Rough figures, taken from calculations and perturbed at random

compound & symmetry & case & theory & result \\
\hline
wurtzite GaN & P63mc & substitutional Li on the Ga site and Si occupying one Ga site on neighbouring sites & approximate HSE06 & defect-pair binding energy for Li_Ga(-2) + Si_Ga(+1) → Li_Ga–Si_Ga(-1) 0.99 eV \\
monoclinic Ga2O3 & - & F_O-Li_Ga pair & approximate HSE06 & binding energy (positive if they attract) (Fermi level at mid-gap) 1.93 eV \\
monoclinic HfO2 & - & N substituting for O paired with substitutional Ti on the Hf site at nearest-neighbour distance & approximate HSE06 & binding energy when E_F lies at mid-gap 0.38 eV \\